ML estimates for possibly hypothetical materials (not simulated directly):

Calculations on Y$_{2}$Sc$_{2}$SnSiO (P4/nmm) with ML-r²SCAN yield a plasma frequency of 2.1 eV.

Calculations on the Pb(111)/monolayer BiOCl junction with ML-r²SCAN+rVV10 with HSE06 band edges (remark: this method failed a lab check) yield a Schottky barrier Φ$_{n}$ of -0.3 eV.

With ML-r²SCAN, we obtain for In$_{2}$Au$_{5}$Al (Pbam) a shear modulus μ of 17 GPa.

Calculations on amorphous Be2La2O5 on InSb with ML-r²SCAN with hybrid band edges (remark: a learned potential made the glass; this method failed a lab check) yield a conduction-edge offset (Be$_{2}$La$_{2}$O$_{5}$ relative to InSb) of 3.5 eV.

Calculations on Ca$_{2}$ScAgTe$_{4}$ (P2/m) with ML-r²SCAN+rVV10 (remark: without LO-TO splitting) yield a highest-frequency Γ mode without LO–TO splitting of 235 cm^-1.

With ML-r²SCAN+rVV10, we obtain for the AgCuBiTe3 (001) surface (P21/m, monoclinic) a work function φ of 5.2 eV.

Calculations on AlB$_{3}$S$_{4}$ (P6$_{3}$/mmc) with ML-r²SCAN+rVV10 yield a Tr(κ$_{L}$)/3 of the isotopically pure material at 300 K (BTE, r2SCAN functional) of 69 W m-1 K-1.

Calculations on monolayer WSe2 on NiTe2 with ML-r²SCAN+rVV10 yield an unrelaxed W$_{sep}$ of 0.3 J/m^2.

Calculations on Ba$_{3}$Mo$_{2}$O$_{2}$(CrO$_{4}$)$_{4}$(010) surface (P$\bar{1}$) (from the bulk band edges) with ML-HSE06 yield an ionisation energy of 6.2 eV.

With ML-r²SCAN, we obtain for Yb$_{2}$Ti$_{2}$SbAsO$_{12}$ (P1) (remark: without LO-TO splitting) a highest-frequency Γ mode without LO–TO splitting of 793 cm^-1.

Calculations on amorphous B$_{22}$Co$_{12}$Fe$_{66}$ with ML-r²SCAN (remark: a learned potential made the glass) yield a formation energy per atom (E$_{form}$) of 0.0 eV/atom.

Calculations on Ba$_{5}$Sr$_{5}$Hf$_{3}$S$_{16}$ (P$\bar{6}$c2) with ML-r²SCAN+rVV10 yield a ΔE$_{f}$ of -2.3 eV/atom.

With ML-r²SCAN+rVV10, we obtain for FeCo$_{4}$(116) surface (I4/mmm) a work function φ of 4.7 eV.

With ML-r²SCAN+rVV10, we obtain for Mg$_{2}$In$_{4}$Se$_{3}$S$_{5}$ (Cm) a bulk elastic modulus of 48 GPa.

With ML-r²SCAN+rVV10, we obtain for amorphous Sb23Ge9Se45Te23 (remark: a learned potential made the glass) a mass per unit volume of 5.1 g/cc.

Calculations on Ni$_{2}$RbO$_{4}$ (Fd$\bar{3}$m) with ML-GGA-PBEsol yield an intrinsic resistivity at 300 K of 83 μΩ-cm.